# Neural-network predictions for possibly hypothetical materials (not first-principles results)

Ca(001) on ZnWO4(010) (wolframite structure) by ML-r2SCAN+rVV10 (remark: this method failed a lab check) -> interfacial work of separation 1.87 J/m^2
Be(0001) on NiSi(111) (MnP structure) by ML-r2SCAN+rVV10 (remark: this method failed a lab check) -> interfacial work of separation 2.82 J/m^2
Cu3Au(111) in contact with orthorhombic perovskite-type LaInO3(100) by ML-r2SCAN+rVV10 (remark: this method failed a lab check) -> interfacial work of separation 1.28 J/m^2
Sr(111) in contact with rock salt-type NaF(110) by ML-r2SCAN+rVV10 (remark: this method failed a lab check) -> interfacial work of separation 0.62 J/m^2